Estimates from a network trained on simulations for materials that may not exist (not simulated directly).

* Au$_{2}$F$_{7}$Rb (C2/c), (11$\bar{2}$) face: ML-r2SCAN valence band maximum below the vacuum level 8.32 eV
* Ca$_{3}$O$_{5}$Si (P4/ncc): ML-r2SCAN direction-averaged coefficient of linear thermal expansion (CLTE) at room temperature 10.9 ppm/°C
* Mg$_{19}$N$_{10}$P$_{2}$Te (P6$_{3}$/mmc): ML-r2SCANh ion-clamped dielectric constant 5.79
* Cd on ZnO (0001): ML-r2SCAN with HSE06 band edges (remark: this method failed a lab check) n-type barrier height -0.32 eV
* Ge$_{8}$Sb$_{29}$Te$_{63}$ glass: ML-r2SCAN+rVV10 (remark: a learned potential made the glass) density (d) 5.78 g/cm3
* Au$_{6}$Cu$_{3}$VZn$_{6}$ (P1), (010) face: ML-r2SCAN surface energy 1.02 J/m2
* La$_{2}$O$_{7}$Zr$_{2}$ pyrochlore, (331) face: ML-r2SCAN+rVV10 surface energy 1.52 J/m2
* Mo$_{2}$O$_{16}$P$_{3}$Sr$_{2}$V (P1): ML-r2SCAN+U estimated bandgap 1.19 eV
* Ca$_{3}$Ga$_{5}$Mg$_{18}$Zn$_{10}$ (P4/nmm): ML-r2SCAN E$_{f}$ -0.18 eV atom⁻¹
* Si$_{0.64}$B$_{0.29}$Al$_{0.07}$O$_{x}$N$_{y}$ glass (N/(N+O) = 0.49): ML-r2SCAN with HSE06's shift (remark: a learned potential made the glass; this method failed a lab check) estimated Tauc gap energy E$_{T}$ 5.10 eV
* Na$_{2}$SiTe$_{4}$Zn (I$\bar{4}$): ML-r2SCAN modulus of elasticity in shear 6.2 GPa
* Al$_{3}$Ga$_{3}$S$_{2}$Se$_{14}$Sr$_{3}$ (P2$_{1}$2$_{1}$2$_{1}$), (110) face, from the bulk band edges: ML-r2SCAN valence band maximum below the vacuum level 5.93 eV
* Al$_{5}$La$_{3}$O$_{12}$ garnet: ML-DD-RSH-CAM with spin-orbit coupling estimated bandgap 7.09 eV
* As$_{34}$Ge$_{12}$S$_{18}$Te$_{36}$ glass: ML-r2SCAN+rVV10 (remark: a learned potential made the glass) modulus of elasticity in tension 20.1 GPa
* BiAuO2 (Pnma), (001) surface, from the bulk band edges: ML-r2SCAN valence band maximum below the vacuum level 5.23 eV
* Ni (111) in contact with Ga-terminated Ti$_{2}$GaC (0001) (211 MAX type): ML-r2SCAN+rVV10 (remark: this method failed a lab check) work of separation W$_{sep}$ 3.97 J/m2
* CoNaO$_{4}$Ti (Pmmn), neutral titanium-site vacancy (V$_{\mathrm{Ti}}$), Ti-rich: ML-r2SCAN energy of formation 12.78 eV
* As$_{3}$Ge$_{2}$PZn$_{2}$ (C2), carbon substitutional on phosphorus (C$_{\mathrm{P}}$): ML-HSE06 (remark: further charges may be stable) E(0/1-) - E$_{VBM}$ 0.02 eV
* RuAl (110) in contact with WO$_{3}$ (010) (monoclinic tungsten trioxide type): ML-r2SCAN+rVV10 (remark: this method failed a lab check) work of separation W$_{sep}$ 1.00 J/m2
* amorphous Zn19Sn12Se69: ML-r2SCAN+rVV10 (remark: a learned potential made the glass) modulus of elasticity in tension 23.8 GPa
* AgBiLa$_{6}$O$_{12}$ (R$\bar{3}$): ML-r2SCAN+rVV10 E$_{f}$ -3.01 eV atom⁻¹
* R-3m Ti5Al2C3(0001) on Pmc21 AlGaN2(010) [wurtzite (10-10)]: ML-r2SCAN+rVV10 with HSE06 band edges (remark: this method failed a lab check) n-type barrier height 1.71 eV
* orthorhombic MnInZrSe3 (No. 63): ML-r2SCAN estimated bandgap 0.00 eV
* FeO$_{7}$Y$_{4}$ (Cmcm): ML-r2SCAN+U estimated bandgap 1.99 eV
* Ag(001) on MgWO4(010) (wolframite structure): ML-r2SCAN+rVV10 with HSE06 band edges n-type barrier height 0.76 eV
* LaO$_{16}$Sm$_{3}$V$_{4}$ (C222), temperature: 300 K: ML-r2SCAN lattice thermal conductivity κ$_{pure}$ of isotopically pure material 5.8 W/(m K)
* YSi$_{2}$ (11$\bar{2}$0) (P6/mmm)/Cu (111) (Fm$\bar{3}$m) interface, lattice match 2: ML-r2SCAN+rVV10 (remark: this method failed a lab check) work of separation W$_{sep}$ 2.30 J/m2
* S$_{2}$Te (C2), temperature: 300 K: ML-r2SCAN+rVV10 lattice thermal conductivity κ$_{pure}$ of isotopically pure material 2.22 W/(m K)
* Rh(111) on BeAl2O4(100) (olivine structure): ML-r2SCAN+rVV10 with HSE06 band edges n-type barrier height 5.60 eV
* Ge$_{2}$Mn$_{13}$ (P$\bar{1}$), (012) face: ML-r2SCAN surface energy 1.47 J/m2
* Rh$_{3}$Ir/amorphous HfO$_{2}$, interfacial oxygen 2 nm⁻²: ML-r2SCAN (remark: a learned potential made the glass) unrelaxed interfacial separation energy per unit area 1.93 J/m2
* Ti (P63/mmc), dilute Mn solute: ML-r2SCAN solution energy referenced to the solute's elemental chemical potential 0.12 eV